Hf5Al3N(10-10)/Ge(100) interface by ML-r²SCAN+rVV10 with HSE06 band edges (remark: this method failed a lab check) => n-type barrier height 0.55 eV
CsCoH2F (No. 123) by ML-r2SCAN meta-GGA => CBM effective mass 3.7 m_0
Al0.125Ga0.875P/Al0.375Ga0.625As0.0625P0.9375 on GaAs0.625P0.375(001) by ML-HSE06 + spin-orbit coupling (remark: this method failed a lab check) => conduction band offset of Al0.375Ga0.625As0.0625P0.9375 with respect to Al0.125Ga0.875P -0.06 eV
a-Ge22.4Al7.1La6O64.5 by an ML model of a learned potential => volumetric mass density 3.95 g/cm3
a-AgGeAs (atomic ratio Ag:Ge:As = 9:7:84) by ML-r²SCAN+rVV10 (remark: a learned potential made the glass) => volumetric mass density 5.40 g/cm3
SrMgPdO3 (C2/m), neutral Sr vacancy, Sr-rich by ML-r2SCAN meta-GGA => E_f 7.03 eV
a-Si22.1La5Y4.3Sc4.3O64.4 by ML-r2SCAN meta-GGA (remark: a learned potential made the glass) => estimated band gap Eg including band-tail states 4.52 eV
amorphous Ga14As14Te72 by ML-r²SCAN+D3 (remark: a learned potential made the glass) => per-atom formation energy -0.02 eV per atom
SnS2(0001) with a LaMg2(100) overlayer by ML-r²SCAN+rVV10 (remark: this method failed a lab check) => interfacial work of separation 3.47 J/m²
Ba3Sc2Fe2O9 (No. 166), at 300 kelvin by ML-r2SCAN meta-GGA => isotope-pure lattice thermal conductivity (LTC) 3.7 W m⁻¹ K⁻¹
PbTiO3/Pb0.5Ba0.5TiO3 heterojunction grown on SrTiO3(001) by an ML model of a dielectric-dependent hybrid + spin-orbit coupling (remark: this method failed a lab check) => valence band offset of PbTiO3 with respect to Ba0.5Pb0.5TiO3 0.13 eV
MgZnSn2As4 (No. 82), point defect Al(Mg) by ML-r²SCAN+rVV10 with HSE06 band edges (remark: further charges may be stable) => (1+/0) donor level above the valence band 0.96 eV
Mg2CoTa2O8 (C2/c), neutral Co vacancy, Co-rich by ML-r2SCAN meta-GGA => E_f 4.18 eV
a-Si25.2Al9.8O65 by ML-HSE06 hybrid DFT (remark: a learned potential made the glass) => estimated band gap Eg including band-tail states 5.98 eV
GaAsO4 (P3121) by ML-r2SCAN meta-GGA => direction-averaged coefficient of linear thermal expansion (CLTE) at 300 K 8.9 ppm/°C
Ga3SbAs2 (No. 36), (310) slab, from the bulk band edges by ML-HSE06 hybrid DFT => valence band maximum below the vacuum level 5.04 eV